Estimates from a network trained on simulations for possibly hypothetical materials (not calculations).

crystal, space group, system, theory, ΔE_f [eV]
O₃SbSi, R3̄, "neutral O vacancy (V(O)), O-rich", ML-r²SCAN, 5.5